Estimated by a model fitted to DFT

ML-HSE06 predicts that Au on the Ge site paired with Zn replacing a Ge atom in diamond-cubic Ge has an equilibrium binding energy at mid-gap of 0.39 eV.

estimated r2SCAN predicts that Te_C with a neighbouring V_C in the -2 charge state in diamond has a diffusion barrier of 9.84 eV.